Predictions of a model fitted to DFT for materials that may not exist (not simulated directly):

| crystal | method | remark | predicted Tauc gap [eV] |
|---|---|---|---|
| a-Te0.68Sb0.22S0.1 | ML-r2SCAN with HSE06's shift | a learned potential made the glass; this method failed a lab check | 0.6 |
| amorphous Ta40Hf35Si25 oxide | ML-r2SCAN with HSE06's shift | a learned potential made the glass; this method failed a lab check | 5.0 |
| amorphous aluminum oxynitride (N/(N+O) = 0.45) | ML-r2SCAN with HSE06's shift | a learned potential made the glass; this method failed a lab check | 4.2 |
| a-Al0.73Zr0.15Si0.12O1.64 | ML-r2SCAN with HSE06's shift | a learned potential made the glass; this method failed a lab check | 5.7 |
| a-Se0.67Te0.23Sb0.1 | ML-r2SCAN with HSE06's shift | a learned potential made the glass; this method failed a lab check | 1.0 |
| a-La0.92Mg0.08O1.46 | ML-r2SCAN with HSE06's shift | a learned potential made the glass; this method failed a lab check | 4.9 |
| a-Hf0.39Al0.35Zr0.26O1.82 | ML-r2SCAN with HSE06's shift | a learned potential made the glass; this method failed a lab check | 5.4 |
| a-Si0.72Bi0.22La0.06O1.86 | ML-r2SCAN with HSE06's shift | a learned potential made the glass; this method failed a lab check | 4.8 |
| amorphous silicon yttrium hafnium oxynitride (Y/(Si+Y+Hf) = 0.33, Hf/(Si+Y+Hf) = 0.32, N/(N+O) = 0.45) | ML-r2SCAN with HSE06's shift | a learned potential made the glass; this method failed a lab check | 3.9 |
| a-La0.55Nb0.38Bi0.07O1.88 | ML-r2SCAN with HSE06's shift | a learned potential made the glass; this method failed a lab check | 4.4 |
| amorphous Ta35Y33Ti32 oxide | ML-r2SCAN with HSE06's shift | a learned potential made the glass; this method failed a lab check | 4.4 |
| a-Ti0.78Nb0.22O2.11 | ML-r2SCAN with HSE06's shift | a learned potential made the glass; this method failed a lab check | 4.0 |
| amorphous Si72La18K10 oxide | ML-r2SCAN with HSE06's shift | a learned potential made the glass; this method failed a lab check | 6.5 |
| a-Sb0.71Ga0.29 | ML-r2SCAN with HSE06's shift | a learned potential made the glass; this method failed a lab check | 0.4 |
| a-Te0.42As0.4Sn0.18 | ML-r2SCAN with HSE06's shift | a learned potential made the glass; this method failed a lab check | 0.4 |
| amorphous Sn48In23Se29 | ML-r2SCAN with HSE06's shift | a learned potential made the glass; this method failed a lab check | 0.3 |
| amorphous lanthanum yttrium zirconium strontium oxynitride (Y/(La+Y+Zr+Sr) = 0.23, Zr/(La+Y+Zr+Sr) = 0.23, Sr/(La+Y+Zr+Sr) = 0.19, N/(N+O) = 0.29) | ML-r2SCAN with HSE06's shift | a learned potential made the glass; this method failed a lab check | 3.2 |
| a-Sn0.52Te0.31Hf0.12In0.05O1.98 | ML-r2SCAN with HSE06's shift | a learned potential made the glass; this method failed a lab check | 3.2 |
| a-Sr0.4Sc0.31La0.19Zr0.1O1.35 | ML-r2SCAN with HSE06's shift | a learned potential made the glass; this method failed a lab check | 5.0 |
| amorphous silicon calcium boron oxynitride (Ca/(Si+Ca+B) = 0.24, B/(Si+Ca+B) = 0.13, N/(N+O) = 0.54) | ML-r2SCAN with HSE06's shift | a learned potential made the glass; this method failed a lab check | 5.0 |
| a-Te0.43As0.37Ge0.2 | ML-r2SCAN with HSE06's shift | a learned potential made the glass; this method failed a lab check | 0.7 |
| a-Si0.74Ge0.26Ox | ML-r2SCAN with HSE06's shift | a learned potential made the glass; this method failed a lab check | 6.0 |
| a-Al0.48Mg0.43Ge0.09O1.33 | ML-r2SCAN with HSE06's shift | a learned potential made the glass; this method failed a lab check | 4.7 |
| amorphous Mo63Y24Ti13 oxide | ML-r2SCAN with HSE06's shift | a learned potential made the glass; this method failed a lab check | 4.1 |
| a-Zr0.43Ti0.37La0.2O1.9 | ML-r2SCAN with HSE06's shift | a learned potential made the glass; this method failed a lab check | 4.4 |
| amorphous Zr52Si31Ga17 oxide | ML-r2SCAN with HSE06's shift | a learned potential made the glass; this method failed a lab check | 5.4 |
| a-Te0.61Se0.33As0.06 | ML-r2SCAN with HSE06's shift | a learned potential made the glass; this method failed a lab check | 0.6 |
| a-Si0.66Nb0.21Hf0.13O2.1 | ML-r2SCAN with HSE06's shift | a learned potential made the glass; this method failed a lab check | 4.8 |
| amorphous zirconium lanthanum silicon hafnium oxynitride (La/(Zr+La+Si+Hf) = 0.26, Si/(Zr+La+Si+Hf) = 0.2, Hf/(Zr+La+Si+Hf) = 0.16, N/(N+O) = 0.12) | ML-r2SCAN with HSE06's shift | a learned potential made the glass; this method failed a lab check | 4.3 |
| amorphous Y84Hf16 oxide | ML-r2SCAN with HSE06's shift | a learned potential made the glass; this method failed a lab check | 5.3 |
| amorphous Zr92Mo8 oxide | ML-r2SCAN with HSE06's shift | a learned potential made the glass; this method failed a lab check | 4.2 |
| a-S0.48Ge0.29Se0.17B0.06 | ML-r2SCAN with HSE06's shift | a learned potential made the glass; this method failed a lab check | 2.0 |